ML-r²SCAN gives the (0001) surface of La2Mn3Nb4Ga3 in P6/mmm a specific surface energy of 1.6 J m-2.

ML-r²SCAN+rVV10 gives the I4/mmm Y$_2$BiO$_2$(001)/Fd$\bar{3}$m Lu$_2$Sn$_2$O$_7$(110) interface (remark: this method failed a lab check) a work of separation W$_{sep}$ of 2.3 J m-2.

ML-r²SCAN+rVV10 predicts that monolayer MoSSe (S side down) on VN(100) has a W$_{ad}$ (unrelaxed) of 0.7 J m-2.

ML-r²SCAN predicts that cubic InZrPd$_2$(100) in Fm$\bar{3}$m has a work function of 4.3 eV.

ML-r²SCAN with HSE06 band edges predicts that the point defect $\mathrm{W_{Ta}}$ in tetragonal TaRhSr$_2$O$_6$ in I4/m (remark: further charges may be stable) has a (0/−) acceptor level above the valence band of 2.8 eV.

an ML model of a learned potential predicts that amorphous Si$_{0.07}$As$_{0.11}$Te$_{0.27}$Se$_{0.55}$ has a specific mass of 4.5 g cm⁻³.

ML-r²SCAN gives magnesium in silver at 850 K a Gibbs energy of GB segregation of -0.1 eV.

ML-r²SCAN+rVV10 gives amorphous Y$_{0.07}$Si$_{0.04}$Se$_{0.79}$S$_{0.1}$ (remark: a learned potential made the glass) an E-modulus of 14 GPa.